Pb3ZrF10 (space group Cmcm, No. 63)
functional: ML-DFT (r2SCAN)
estimated energy band gap: 5.28 eV